According to ML-r2SCAN+rVV10, amorphous S47Sb53 (remark: a learned potential made the glass) has an E_form of -0.11 eV/atom.
At the ML-r2SCAN+rVV10 level, amorphous Ge48In11Te41 (remark: a learned potential made the glass) shows an E_form of 0.02 eV/atom.